ML estimates for materials that may not exist (not calculations)

ML-HSE06 + spin-orbit coupling run on In₀.₁₈₇₅Al₀.₀₆₂₅Ga₀.₇₅As/InAs₁₋ₓSbₓ (x = 0.5) heterojunction grown on Ge(110) (remark: this method failed a lab check) finished: electron barrier from the first layer into the second = -0.5 eV
ML-HSE06 + spin-orbit coupling run on In₀.₁₈₇₅Ga₀.₈₁₂₅As₀.₄₃₇₅Sb₀.₅₆₂₅/InₓAl₁₋ₓAs (x = 0.125) heterojunction grown on InP(001) (remark: this method failed a lab check) finished: electron barrier from the first layer into the second = 0.3 eV
ML-HSE06 + spin-orbit coupling run on InAs₁₋ₓSbₓ (x = 0.0625)/AlₓGa₁₋ₓSb (x = 0.625) heterojunction grown on GaSb(001) (remark: this method failed a lab check) finished: electron barrier from the first layer into the second = 1.4 eV
ML-HSE06 + spin-orbit coupling run on AlP₁₋ₓSbₓ (x = 0.0625)/Al₀.₅Ga₀.₅As₀.₈₁₂₅Sb₀.₁₈₇₅ heterojunction grown on GaAs(001) (remark: this method failed a lab check) finished: electron barrier from the first layer into the second = 0.6 eV